ML estimates for known or invented materials (not first-principles results)

With ML-DFT-r2SCAN, we obtain for monoclinic Sr13Ca2Cu2Pt4Rh2 in P21/m a predicted bandgap energy of 0.00 eV.

Calculations on the cubic AuZn(110)/cubic GaP(110) interface with ML-r2SCAN+rVV10 with HSE06 band edges (remark: this method failed a lab check) yield a ΦBn of 1.27 eV.

With ML-DFT-r2SCAN, we obtain for trigonal BaCaAu2As2 in P-3m1 a rigidity modulus of 35.1 GPa.

Calculations on P2/c MgWO4(110) on R-3m Ba2NF(10-14) with ML-r2SCAN+rVV10 with HSE06 band edges yield a valence band lineup (MgWO4 measured from Ba2NF) of -3.81 eV.

Calculations on the ErGa3–4H-SiC(000-1) interface with ML-r2SCAN with HSE06 band edges (remark: this method failed a lab check; 4f levels left out) yield a ΦBn of 2.27 eV.

Calculations on orthorhombic SrFe5OsO11 in Pnma with ML-r2SCAN+U yield a bulk elastic modulus of 172 GPa.

With ML-r2SCAN+rVV10, we obtain for monoclinic C4H12AgNSe5 in Cc a predicted bandgap energy of 1.28 eV.

With ML-r2SCAN+rVV10 with HSE06 band edges, we obtain for a tetragonal ScPO4(100)/hexagonal WS2(0001) junction a valence band lineup (ScPO4 measured from WS2) of -3.60 eV.

Calculations on orthorhombic TbHfTaN4 in Pnma with ML-DFT-r2SCAN yield an electronic dielectric constant of 8.6.

With ML-DFT-HSE06, we obtain for C16H15IN2 in P-1 a predicted bandgap energy of 3.52 eV.

With ML-DFT-r2SCAN, we obtain for monoclinic Ca2Mg3Au4 in P21/c an E_form of -0.71 eV atom⁻¹.

With ML-DFT-r2SCAN, we obtain for the Sc3Si5–AlAs(110) interface a γ_int of 0.37 J/m^2.

With ML-DFT-r2SCAN, we obtain for crystalline NbYC2 deposited on Al2O3 (remark: a learned potential made the glass) an ideal work of separation with unrelaxed surfaces of 2.58 J/m^2.

Calculations on cubic BiMoO3 in Im-3 with ML-DFT-r2SCAN yield a rigidity modulus of 58 GPa.

With ML-DFT-r2SCAN, we obtain for tetragonal SrMn4Al2 in P42/mnm a bulk elastic modulus of 58 GPa.

With ML-DFT-r2SCAN, we obtain for orthorhombic NdCu(SO4)(OH)3 in Pnma an E_form of -1.76 eV atom⁻¹.